Calculated results with some random noise added

| Formula | Symmetry | System | Method | Remark | Result |
|---|---|---|---|---|---|
| monoclinic ZrO2 | - | zirconium–oxygen divacancy (VZr–VO) | approximate HSE06 | the host may rearrange around v_O–v_Zr(0) | transition level (0/-2) above Ev 1.69 eV |
| zinc-blende AlAs | F-43m | diffusion of the Mg_Al-v_Al complex, q=-4 | approximate r²SCAN | The guest and the vacancy have formal charges of one sign, so they may repel, and be kept together only by the definition; In r2SCAN a form with the empty site further from the guest, or the host further rearranged, lies up to 0.3 eV below the lowest compact form; The r2SCAN search in 216 sites also met a path whose top is at only about 1.5 eV | energy barrier for three-dimensional migration 1.61 eV |
| wurtzite GaN | - | Ga–Mg defect pair (Ga_i–Mg_Ga) | approximate HSE06 | Mg_Ga–Ga_i(+2) has rearranged away from the named sites | E_bind (positive = bound) for (Mg_Ga–Ga_i)^{+2} from Mg_Ga^{-1} + Ga_i^{+3} 4.02 eV |
| tetragonal SrTiO3 | I4/mcm | vacancy–La defect pair (VSr–LaSr) | approximate HSE06 | sensitive to the host's soft mode; the perfect host can distort, which the reference lacks; the host may rearrange around v_Sr(0) | E_bind (positive = bound) for neutral pair from neutral constituents 2.34 eV |
| InGaZnO4 | P2/m | Al on Zn's site next to interstitial O, an ordered alloy | approximate HSE06 | - | E_bind (positive = bound) for neutral pair from neutral constituents 1.17 eV |
| zinc-blende ZnSe | F-43m | vacancy–In defect pair (VZn–InZn) | approximate HSE06 | the host may rearrange around In_Zn–v_Zn(+1) | donor level (+1/0) above Ev -0.13 eV |
| monoclinic HfO2 | - | W–S defect pair (WHf–SO) | approximate HSE06 | some electrons of S_O–W_Hf(-4) may be the host's own; some electrons of W_Hf(-3) may be the host's own; a level of S_O–W_Hf may be missing | E_bind (positive = bound) for (S_O–W_Hf)^{-4} from S_O^{-1} + W_Hf^{-3} 1.12 eV |
| hafnon (HfSiO4) | - | Si–Al defect pair (SiHf–AlSi) | approximate HSE06 | Al_Si–Si_Hf(+1) can rearrange into a lower defect; Al_Si–Si_Hf can rearrange into a lower defect; the host may rearrange around Al_Si–Si_Hf(+1); the host may rearrange around Al_Si–Si_Hf(+2) | double donor level (+2/+1) above Ev 0.3 eV |
| zinc-blende GaAs | - | Zn–In defect pair (ZnGa–InGa) | approximate HSE06 | - | E_bind (positive = bound) for (In_Ga–Zn_Ga)^{-1} from In_Ga^{0} + Zn_Ga^{-1} -0.1 eV |
| diamond cubic Si | Fd-3m | C–Pt defect pair (C_i–Pt_Si) | approximate HSE06 | Pt_Si–C_i can rearrange into a lower defect | E_bind (positive = bound) for (Pt_Si–C_i)^{+1} from Pt_Si^{+1} + C_i^{0} 1.67 eV |
| 4H-SiC | - | Sc–P defect pair (ScSi–PC) | approximate HSE06 | - | E_bind (positive = bound) for (P_C–Sc_Si)^{0} from P_C^{+1} + Sc_Si^{-1} 0.52 eV |
| wurtzite AlN | P63mc | N–Hf defect pair (N_i–Hf_Al) | approximate HSE06 | - | double donor level (+2/+1) above Ev 0.5 eV |